The ML-estimated band gap of Zn0.91Sn0.09S (zinc tin sulfide) equals 3.05 electron volts.
For GaAs0.96Sb0.04, the room-temperature ML-estimated band gap is 1.03 electron-volts.
Chapter 3 focuses on RuReO4 (ruthenium rhenium oxide), with an ML-estimated fundamental gap of 0.50 eV.
Sb1.92B0.08Se3 is known to have a room-temperature ML-estimated bandgap of 0.80 electron volts.